Values estimated by a neural network for known or invented materials (not first-principles results):

* Cd$_{8}$Li$_{4}$Sn$_{3}$ (space group Immm): ML-DFT (r2SCAN) formation energy -0.14 eV per atom
* As$_{2}$La$_{3}$Se (space group P$\bar{3}$m1): ML-r2SCAN+rVV10 formation energy -2.05 eV per atom
* Ni$_{4}$SW (space group C2/m): ML-DFT (r2SCAN) formation energy -0.11 eV per atom
* Ag$_{3}$Cu$_{2}$Mg$_{25}$Rh$_{10}$ (space group Pbam): ML-DFT (r2SCAN) formation energy -0.35 eV per atom
* Ca2GaTaO6 (space group P21/c): ML-DFT (r2SCAN) formation energy -3.05 eV per atom
* ScTaN2 (space group P4/mmm): ML-DFT (r2SCAN) formation energy -1.69 eV per atom
* Mn12H12Cu2Cl2O10 (space group R-3m): ML-r2SCAN+rVV10 formation energy -1.09 eV per atom
* Nb$_{7}$O$_{20}$Ta (space group Immm): ML-DFT (r2SCAN) formation energy -2.91 eV per atom